Estimates, from a fitted model

# ML-estimated band-gap energy [eV]; ML-estimated high-frequency dielectric constant
ZrN0.94I0.06Cl | 2.76, 5.2
LaTlSiSe₄ | 2.29, 7.0
Al0.05Cr0.95SbO4 | 2.81, 4.38
SrIn2GeS4 | 2.04, 6.9
Al₃₂Ga₆Se₂₁ | 1.46, 8.6
K₂Bi₄Se₇ | 0.62, 13.2
HfTeS | 0.69, 10.0
Sm₂CuS₄ | 1.78, 7.7
Ba₂Sb₂S₃O₂ | 2.40, 6.2
Ba₂SnS₂Se₂ | 2.25, 5.3
Ge₀.₉₂Sn₀.₀₈Se₂ | 2.21, 6.5
Sr₀.₄Ba₀.₆Tb₂Te₄ | 1.22, 8.0
Mn₄P₂Br₃ | 2.16, 6.0
TiPdSn | 0.46, 20.6
Dy₄B₃Se₃N₅ | 2.61, 5.5
Rb4PbI6 | 3.24, 3.46
Sr3TaP3O (Pnma) | 1.59, 6.7
In₀.₈₉₉₂Al₀.₀₂₇₈Te | 0.50, 13.7
MnAl2PbO5 | 3.01, 3.71
PrSClO₃ | 5.44, 3.40
La₈S₁₅As₂ | 2.39, 6.7
SnPtS4 | 1.41, 9.9
Rb₃ZrCl₇ | 4.43, 2.69
GaP₀.₁₆Sb₀.₈₄ | 0.80, 13.7
Mo₀.₂W₀.₈Se₂ | 1.61, 12.7
Ba₃Gd₂(PSe₄)₄ | 2.28, 6.0
Ce2Te2S2O13 | 3.55, 3.16
Na₃AlP₂S₈ | 3.26, 3.98
cubic ordered TeCd₀.₂₅Hg₀.₇₅ (F-43m, no. 216) | 0.14, 11.9
NdV₂BiTe₃O₁₄ | 2.68, 4.83
SmNb₂BiO₈ | 3.44, 5.3
Zn1.95Mg0.05NBr | 3.23, 4.34